ML-r2SCAN+rVV10 gives CsLiKCl₃ in P2₁/m a cohesive energy per atom with spin-orbit coupling (SOC) of 3.42 eV per atom.